Machine-learning estimates, not calculations

Formula & Symmetry & Case & Theory & Remark & Result \\
\hline
α-Al$_2$O$_3$ & - & $\mathrm{Cr_{i}}$–$\mathrm{Cu_{i}}$ complex & surrogate HSE06 & shallow levels aren't counted & charge-state transition level (4+/5+) under the CBM 6.95 eV \\
rutile GeO$_2$ & - & $\mathrm{Mo_{Ge}}$–$\mathrm{Sn_{Ge}}$ complex & ML-predicted HSE06 & shallow levels aren't counted & charge-state transition level (+/2+) under the CBM 1.47 eV \\
beta-Si$_3$N$_4$ & - & $\mathrm{Sc_{Si}}$–$\mathrm{O_{i}}$ complex & ML-predicted HSE06 & shallow levels aren't counted & charge-state transition level (0/+) under the CBM 5.54 eV \\
bixbyite In2O3 & Ia-3 & Ca on In's site next to interstitial F & ML-predicted HSE06 & shallow levels aren't counted & charge-state transition level (2-/-) under the CBM 1.04 eV \\
AlN & - & $\mathrm{Sn_{Al}}$–$\mathrm{Y_{Al}}$ complex & ML-estimated HSE06 & shallow levels aren't counted & charge-state transition level (-/+) under the CBM 1.23 eV \\
h-BN & P6$_3$/mmc & $\mathrm{Al_{B}}$–$\mathrm{Y_{B}}$ complex & surrogate HSE06 & shallow levels aren't counted & charge-state transition level (0/+) under the CBM 4.3 eV \\
monoclinic Ga$_2$O$_3$ & - & $\mathrm{K_{i}}$–$\mathrm{N_{i}}$ complex & estimated HSE06 & shallow levels aren't counted & charge-state transition level (+/2+) under the CBM 2.2 eV \\
4H-SiC & P6$_3$mc & $\mathrm{N_{Si}}$–$\mathrm{S_{C}}$ complex & estimated HSE06 & shallow levels aren't counted & charge-state transition level (0/+) under the CBM 0.35 eV \\
GaN & - & $\mathrm{Be_{Ga}}$–$\mathrm{Ga_{i}}$ complex & surrogate HSE06 & shallow levels aren't counted & charge-state transition level (0/2+) under the CBM 0.26 eV \\